Surrogate-model predictions for materials that may not exist:

We ran ML-r²SCAN+rVV10 on Ag(111)/Al-ended γ-LiAlO2-type LiAlO₂(101) (remark: this method failed a lab check) and found that its work of interfacial separation per unit area is 0.94 J m⁻².
We ran ML-r²SCAN+rVV10 on melt-quenched amorphous tantalum tungsten niobium oxide (Ta₀.₅₆W₀.₂₇Nb₀.₁₇O₂.₆₃₅) (remark: a learned potential made the glass) and found that its energy of formation is -2.75 eV atom⁻¹.
We ran ML-HSE06 hybrid DFT on orthorhombic Y₄Cr₃Mo₂Ru₂O₂₂ in Pbcn and found that its optical dielectric constant is 5.60.
We ran ML-r²SCAN with HSE06 band edges on Ca₂In on a ZnTe(001) substrate (remark: this method failed a lab check) and found that its E_c − E_F at the interface is 0.45 eV.
We ran ML-r²SCAN+U on orthorhombic MgFeHfO₄ in Imma (remark: without LO-TO splitting) and found that its top zone-centre optical mode is 681 cm⁻¹.
We ran ML-HSE06 hybrid DFT on GdBiFe2O6 in P21/c and found that its estimated band gap E_g is 3.13 eV.
When triclinic CaHf₃Ti₃ZnS₁₂ in P1 is calculated with ML-r²SCAN+rVV10, the G is 30.3 GPa.
When Cmc21 Si2N2O(110) on I41/a SrMoO4(001) is calculated with ML-r²SCAN+rVV10 (remark: this method failed a lab check), the interface separation energy is 1.81 J m⁻².
When orthorhombic Na₂SiS₃ in Cmc2₁ is calculated with ML-r²SCAN+rVV10, the estimated band gap E_g is 3.50 eV.
When monoclinic ZnBe₄Se₄S in P2₁ is calculated with ML-r²SCAN+rVV10, the E_f is -0.97 eV atom⁻¹.
When Li_Zn in tetragonal ordered Mg₀.₂₅Zn₀.₇₅Te in I-42m is calculated with an ML model of the study of a defect (r²SCAN, against HSE06's band edges, with one trapped carrier's self-interaction removed) (remark: further charges may be stable), the defect formation energy (DFE) with E_F at the center of the band gap, under defect-favoring growth conditions is -0.13 eV.
We ran ML-r²SCAN+rVV10 on P-6m2 WC(10-10) on Fm-3m LaN(100) (remark: this method failed a lab check) and found that its interface separation energy is 1.49 J m⁻².
We ran ML-r2SCAN meta-GGA on orthorhombic MoFeB(0 1 2) in Pmma and found that its work function Φ is 4.49 eV.
We ran ML-r2SCAN meta-GGA on triclinic KHf₂N₃ in P1 and found that its static k value is 21.7.
We ran ML-r²SCAN+rVV10 with HSE06 band edges on C2/c GdNbO4(010) on R-3m La2GeI2(0001) (remark: 4f levels left out) and found that its VBO (GdNbO₄ − La₂GeI₂) is -3.03 eV.
We ran ML-r2SCAN meta-GGA on Fe2RhZn in P2/c and found that its bulk modulus is 175 GPa.
When Y2Nb3Ir in C222 is calculated with ML-r2SCAN meta-GGA, the G is 40.1 GPa.
We ran ML-DD-RSH-CAM on Li_Ca in orthorhombic Ca₄YAsS₄ in Immm (remark: further charges may be stable) and found that its ε(0/-1) − E_v is 0.16 eV.
When migration of the sulfur vacancy in orthorhombic CaSn₂Se₂S₂ in Pnma (path: the easiest) is calculated with ML-r²SCAN on a learned potential's paths, the E_mig is 0.81 eV.
We ran an ML model of a learned potential on melt-quenched amorphous Si₃₀.₁Ta₃.₇O₅₉.₆N₆.₆ and found that its mass density is 2.88 g cm⁻³.
When monoclinic La₄Bi₂N₂S in C2/m is calculated with ML-r²SCAN+rVV10, the E_f is -1.61 eV atom⁻¹.
We ran ML-r²SCAN+rVV10 on Ca(111)/orthorhombic perovskite-type YAlO₃(100) (remark: this method failed a lab check) and found that its work of interfacial separation per unit area is 1.33 J m⁻².
When monoclinic LiCa₃Y₃Cu₂S₉ in P2₁ is calculated with ML-r2SCAN meta-GGA, the conduction-band effective mass is 0.64 mₑ.
When Sr on Ag's site in CsAgO in I4/mmm (in the growth that favours it most) is calculated with ML-r²SCAN+rVV10 with HSE06 band edges (remark: further charges may be stable), the formation energy with the Fermi level at midgap is 2.54 eV.